Ac2Tb3AsH12 [P21] / ML-r2SCAN shifted to the HSE06 gap / direct absorption edge (α = 10 μm⁻¹): 2.63 eV
triclinic AlAsSeO₃ [P1, No. 1] / ML-r2SCAN+rVV10 shifted to the HSE06 gap / direct absorption edge (α = 10 μm⁻¹): 4.83 eV
triclinic barium yttrium aluminum selenide Ba₂YAlSe₅ [P-1, No. 2] / ML-r2SCAN+rVV10 shifted to the HSE06 gap / direct absorption edge (α = 10 μm⁻¹): 3.89 eV
Sr2Cr3Sn2Br6F12 [C2/m] / ML-r2SCAN+U+rVV10 shifted to the HSE06 gap / direct absorption edge (α = 10 μm⁻¹): 4.64 eV
orthorhombic barium potassium oxide BaK₆O₄ [Pnna, No. 52] / ML-r2SCAN shifted to the HSE06 gap / direct absorption edge (α = 10 μm⁻¹): 4.11 eV
LiAg3Sb4Te8 [P1] / ML-r2SCAN+rVV10 shifted to the HSE06 gap / direct absorption edge (α = 10 μm⁻¹): 1.16 eV
hexagonal potassium mercury vanadium chloride KHgVCl₆ [P6₃/mmc, No. 194] / ML-r2SCAN+U+rVV10 shifted to the HSE06 gap / direct absorption edge (α = 10 μm⁻¹): 3.96 eV
orthorhombic cesium magnesium mercury phosphide Cs₂MgHgP₂ [Ibam, No. 72] / ML-r2SCAN+rVV10 shifted to the HSE06 gap / direct absorption edge (α = 10 μm⁻¹): 2.40 eV
CsLiCdH4 [Cmcm] / ML-r2SCAN shifted to the HSE06 gap / direct absorption edge (α = 10 μm⁻¹): 4.91 eV
orthorhombic Rb₅Np₂Pa₃Au₅Se₁₅ [Cmc2₁, No. 36] / ML-r2SCAN+rVV10 shifted to the HSE06 gap / direct absorption edge (α = 10 μm⁻¹): 1.94 eV
rhombohedral cesium potassium zinc arsenide Cs₂K₂ZnAs₂ [R-3m, No. 166] / ML-r2SCAN+rVV10 shifted to the HSE06 gap / direct absorption edge (α = 10 μm⁻¹): 2.50 eV
trigonal MnIBr [P3m1, No. 156] / ML-r2SCAN+rVV10 shifted to the HSE06 gap / direct absorption edge (α = 10 μm⁻¹): 4.58 eV
monoclinic K₆Br₅F [C2/m, No. 12] / ML-r2SCAN+rVV10 shifted to the HSE06 gap / direct absorption edge (α = 10 μm⁻¹): 6.55 eV
MnNbVO6 [P21/m] / ML-r2SCAN+U shifted to the HSE06 gap / direct absorption edge (α = 10 μm⁻¹): 2.84 eV
rhombohedral K₂TiTeO₆ [R3, No. 146] / ML-r2SCAN shifted to the HSE06 gap / direct absorption edge (α = 10 μm⁻¹): 4.86 eV
C3H4AgN3 [Pna21] / ML-r2SCAN+rVV10 shifted to the HSE06 gap / direct absorption edge (α = 10 μm⁻¹): 5.79 eV